Approximate values: calculated results with some random noise added.

The value we adopt for the approximate DFT-r2SCAN top of the highest hop in which the guest moves of vacancy-assisted diffusion of substitutional Ti on Ni sites in fcc Ni is 0.51 eV.
Estimated top of the highest hop in which the guest moves for vacancy-assisted diffusion of substitutional F on O sites in β-Ga2O3 (charge state +3) (remark: The guest and the vacancy have formal charges of one sign, so they may repel, and be kept together only by the definition) (approximate DFT-r2SCAN): 0.97 eV.
Density functional theory with approximate DFT-HSE06 puts the top of the highest hop in which the guest moves for vacancy-assisted diffusion of substitutional Zn on Ga sites in zinc-blende GaSb (charge state -4) (remark: The guest and the vacancy have formal charges of one sign, so they may repel, and be kept together only by the definition) at 1.11 eV.
The approximate DFT-r2SCAN prediction for the top of the highest hop in which the guest moves of N migration by the vacancy mechanism in MoS2 (P63/mmc, bulk 2H, on S's site, paired with a vacancy of S, charge -1, unpaired electrons: 2) is 2.92 eV.
Density functional theory with approximate DFT-r2SCAN puts the top of the highest hop in which the guest moves for vacancy-assisted diffusion of substitutional Si on Ti sites in rock-salt TiC (remark: The C atoms round a vacancy of Ti can bond to each other in many ways, of which a search meets only some) at about 5.6 eV.
Question: For vacancy-assisted diffusion of substitutional Sr on Zr sites in monoclinic ZrO2 (charge state -6) (remark: The guest and the vacancy have formal charges of one sign, so they may repel, and be kept together only by the definition), what is the top of the highest hop in which the guest moves in approximate DFT-HSE06? Answer: about 2.42 eV.
Note on vacancy-assisted diffusion of substitutional Sn on Sc sites in bixbyite Sc2O3 (charge state -2): top of the highest hop in which the guest moves with approximate DFT-r2SCAN is 2.59 eV.
Density functional theory with approximate DFT-r2SCAN puts the top of the highest hop in which the guest moves for vacancy-assisted diffusion of substitutional N on Si sites in 4H-SiC (charge state -2, unpaired electrons: 1) at 4.5 eV.
